Machine-learning estimates, not calculations

ferroelectric orthorhombic HfO₂, niobium–lutetium defect pair (Nb_Hf–Lu_Hf) / estimated hybrid DFT (HSE06) (remark: shallow levels aren't counted) / charge-state transition level (+/0) under the CBM 5.65 eV